Estimated by a model fitted to DFT

crystal  symmetry  system  theory  remark  result
HfO2  Pca21  interstitial Li paired with Mg substituting for Hf at nearest-neighbour distance  ML-HSE06  shallow levels aren't counted  transition level for +2/+1 relative to the VBM 0.52 eV
sapphire (Al2O3)  -  C on the Al sublattice immediately neighbouring substitutional Li on the Al site  estimated HSE06  shallow levels aren't counted  thermodynamic charge transition level (-1/-2) from the valence band 5.78 eV